Surrogate-model predictions

Crystal	Space group	System	Functional	Remark	Result
rutile GeO2	P42/mnm	Sr on Ge's site next to Sr on Ge's site	surrogate hybrid DFT (HSE06)	-	E$_b$ for Fermi level at the conduction band minimum (positive = bound) -1.06 eV
4H-SiC	P6$_3$mc, hexagonal	(F$_\text{C}$ + Se$_\text{C}$) complex	ML-estimated hybrid DFT (HSE06)	shallow levels aren't counted	(0/-1) acceptor level above the valence band 2.99 eV
GaSb	-	(Li$_\text{Ga}$ + v$_\text{Sb}$) complex	surrogate hybrid DFT (HSE06)	-	E$_b$ for neutral defects (positive = bound) 1.57 eV
ZnTe	F-43m	Li on Zn's site next to interstitial H	ML-hybrid DFT (HSE06)	-	E$_b$ for Fermi level in the middle of the gap (positive = bound) 0.71 eV
β-Si$_3$N$_4$	-	(Lu$_\text{Si}$ + P$_\text{Si}$) complex	surrogate hybrid DFT (HSE06)	-	E$_b$ for Fermi level in the middle of the gap (positive = bound) 0.95 eV
hexagonal La$_2$O$_3$	-	(Hf$_\text{La}$ + Hf$_\text{La}$) complex	ML-hybrid DFT (HSE06)	shallow levels aren't counted	(0/-1) acceptor level above the valence band 4.96 eV
wurtzite AlN	P63mc	Ag on Al's site next to Nb on Al's site	ML-predicted hybrid DFT (HSE06)	shallow levels aren't counted	(+1/0) donor level above the valence band 1.29 eV
orthorhombic YF$_3$	-	Au$_\text{i}$ diffusion, +3 charge state	surrogate hybrid DFT (HSE06)	-	migration barrier 2.01 eV
ZnO	-	(Zr$_\text{Zn}$ + Cu$_\text{i}$) complex	ML-estimated hybrid DFT (HSE06)	-	E$_b$ for (Zr$_\text{Zn}$–Cu$_\text{i}$)$^{+3}$ formed from Zr$_\text{Zn}^{+2}$ + Cu$_\text{i}^{+1}$ (positive = bound) -0.88 eV
low quartz (SiO$_2$)	-	(P$_\text{O}$ + Re$_\text{Si}$) complex	ML-hybrid DFT (HSE06)	shallow levels aren't counted	(+1/0) donor level above the valence band 3.51 eV
sapphire (Al$_2$O$_3$)	-	(As$_\text{O}$ + Ti$_\text{Al}$) complex	ML-predicted hybrid DFT (HSE06)	shallow levels aren't counted	(+1/0) donor level above the valence band 2.72 eV
bixbyite In2O3	Ia-3	Cl on O's site next to P on O's site	ML-predicted hybrid DFT (HSE06)	-	E$_b$ for Fermi level at the conduction band minimum (positive = bound) 0.46 eV
Cu	Fm-3m	As migration by the vacancy mechanism, fcc, on Cu's site, paired with a vacancy of Cu	estimated DFT (r2SCAN)	-	migration barrier 0.84 eV
InP	-	(Ba$_\text{In}$ + H$_\text{i}$) complex	ML-estimated hybrid DFT (HSE06)	-	E$_b$ for Fermi level at the conduction band minimum (positive = bound) 0.84 eV
o-HfO$_2$	Pca2$_1$, orthorhombic	(Li$_\text{Hf}$ + Sn$_\text{Hf}$) complex	ML-hybrid DFT (HSE06)	-	E$_b$ for Fermi level at the host's own trapped hole's level (positive = bound) 0.37 eV
monoclinic Ga$_2$O$_3$	-	(F$_\text{O}$ + P$_\text{O}$) complex	ML-predicted hybrid DFT (HSE06)	-	E$_b$ for (F$_\text{O}$–P$_\text{O}$)$^{0}$ formed from F$_\text{O}^{+1}$ + P$_\text{O}^{-1}$ (positive = bound) 0.72 eV
hexagonal BN	-	(Nb$_\text{B}$ + O$_\text{N}$) complex	surrogate hybrid DFT (HSE06)	shallow levels aren't counted	(-1/-2) double acceptor level below the conduction band 0.02 eV
tetragonal HfSiO$_4$	I4$_1$/amd, tetragonal	(C$_\text{O}$ + Mg$_\text{Hf}$) complex	ML-predicted hybrid DFT (HSE06)	shallow levels aren't counted	(-1/-2) double acceptor level below the conduction band 3.3 eV
ZnSe	-	S$_\text{i}$ diffusion, +1 charge state	ML-predicted hybrid DFT (HSE06)	-	migration barrier 0.92 eV
monoclinic ordered Hf$_{0.5}$Zr$_{0.5}$O$_2$	Pc, monoclinic	(Ag$_\text{Hf}$ + N$_\text{O}$) complex, ordered alloy structure	surrogate hybrid DFT (HSE06)	-	E$_b$ for (Ag$_\text{Hf}$–N$_\text{O}$)$^{0}$ formed from Ag$_\text{Hf}^{-2}$ + N$_\text{O}^{+2}$ (positive = bound) 2.67 eV
GaN	-	(N$_\text{Ga}$ + v$_\text{Ga}$) complex	estimated hybrid DFT (HSE06)	shallow levels aren't counted	(+1/0) donor level below the conduction band 2.1 eV
GaAs	-	(Al$_\text{Ga}$ + Sr$_\text{Ga}$) complex	ML-predicted hybrid DFT (HSE06)	shallow levels aren't counted	(0/-1) acceptor level below the conduction band 1.2 eV
anatase TiO$_2$	-	I$_\text{i}$ diffusion, -1 charge state	ML-estimated DFT (r2SCAN)	-	migration barrier 1.11 eV
rhombohedral YOF	-	Ru$_\text{i}$ diffusion, +1 charge state	surrogate hybrid DFT (HSE06)	-	migration barrier 2.14 eV